Surrogate-model predictions for known or invented materials (not first-principles results)

With ML-r2SCAN, we obtain for tetragonal NbCoAuZn (P4mm) a modulus of hydrostatic compression of 156 GPa.
Calculations on monoclinic La16In3Te6As2P8 (Cm) with ML-r²SCAN+rVV10 yield a spectral position of the reflectivity minimum of 659 nm.
Calculations on orthorhombic Y2ScPtAu2In3 (Amm2) with ML-r2SCAN yield an imaginary permittivity ε″ at 633 nm of 22.0.
Calculations on rhombohedral CsCeSe2 (R-3m) with ML-r²SCAN+rVV10 shifted to the HSE06 gap yield a long-wavelength index of refraction of 2.08.
Calculations on cubic Os2FeSi (Fm-3m) with ML-r2SCAN yield a ħω_p (intraband, unscreened) of 5.02 eV.
With ML-r²SCAN+U, we obtain for tetragonal CuSrInO4 (P4122) an elastic constant C12 of 84 GPa.
Calculations on Y3AsSe3 (P-1) with ML-r²SCAN+rVV10 yield an average phonon frequency ⟨ω⟩ of 142 cm^-1.
Calculations on hexagonal BaLa12O19 (P63mc) with ML-r2SCAN yield a maximum longitudinal piezoelectric voltage coefficient g33* of 11 mV m/N.